Formula	Functional	Remark	Result
interface of AlP0.3125As0.6875 with AlSb0.125As0.875 on In0.125Ga0.875P(110)	ML-HSE06 + spin-orbit coupling	this method failed a lab check	CBO (AlAs0.875Sb0.125 relative to AlAs0.6875P0.3125) -0.12 eV
interface of Ga0.5625In0.4375P with In0.125Al0.3125Ga0.5625As0.75P0.25 on In0.3125Ga0.6875As(110)	ML-HSE06 + spin-orbit coupling	this method failed a lab check	CBO (In0.125Al0.3125Ga0.5625As0.75P0.25 relative to In0.4375Ga0.5625P) 0.11 eV
In0.5Ga0.5P/Al0.5Ga0.5As on InP(001)	ML-HSE06 + spin-orbit coupling	this method failed a lab check	CBO (Al0.5Ga0.5As relative to In0.5Ga0.5P) 0.21 eV
In0.375Ga0.625As0.4375Sb0.5625/CdS0.625Te0.375 on InP(001)	ML-HSE06 + spin-orbit coupling	this method failed a lab check	CBO (CdS0.625Te0.375 relative to In0.375Ga0.625As0.4375Sb0.5625) -0.18 eV